A fitted model's guesses for real and hypothetical materials:

SrSnO3–LaScO3 heterointerface grown on LaAl0.25Sc0.75O3(001) by an ML model of a dielectric-dependent hybrid + SOC (remark: this method failed a lab check) => valence band lineup (SrSnO3 measured from LaScO3) -0.72 eV
BaTi0.25Hf0.75O3–Sr0.5Ba0.5TiO3 heterointerface grown on BaHf0.25Ti0.75O3(001) by an ML model of a dielectric-dependent hybrid + SOC (remark: this method failed a lab check) => valence band lineup (BaHf0.75Ti0.25O3 measured from Ba0.5Sr0.5TiO3) -0.57 eV